Properties predicted by machine learning for real and hypothetical materials

Compound & Method & Remark & n-type Schottky barrier [eV] \\
\hline
Pm-3m ZrRh3(100) on F-43m ScPtSb(110) & ML-r²SCAN+rVV10 with HSE06 band edges & this method failed a lab check & 0.89 \\